3C-SiC(110)–ErS interface / ML-r2SCAN with HSE06 band edges (remark: this method failed a lab check; 4f levels left out) / hole barrier height 1.41 eV
K4Mg5TiCdS10 [C2/c] / ML-r2SCAN+rVV10 shifted to the HSE06 gap / predicted absorption threshold measured from the band-gap energy 0.124 eV
CrIrS$_{2}$ [No. 123] / ML-r2SCAN / ε$_{2}$^inter(1.25 eV) 10.0
K$_{3}$AsSe$_{4}$ [No. 161] / ML-r2SCAN+rVV10 and r2SCAN / summed IR intensity ΣI_IR 881 km/mol